Predictions of a model fitted to DFT for real and hypothetical materials (not calculations).

With ML-r²SCAN+rVV10 with HSE06 band edges, we obtain for the hexagonal tungsten mononitride (10-12)/zinc-blende boron nitride (100) contact, coincidence cell 2 (remark: this method failed a lab check) an electron barrier of 3.18 eV.
Calculations on AlZr6I12 (R-3) with ML-r²SCAN+rVV10 yield a formation energy of -1.01 eV/atom.
With an ML model of a learned potential, we obtain for La16.2Y14.6Si7.7O61.5 glass a density of 5.20 g/cm³.
With ML-r2SCAN meta-GGA, we obtain for Ba3SrP2N6 (P-3m1) a hole mass of 1.09 m_e.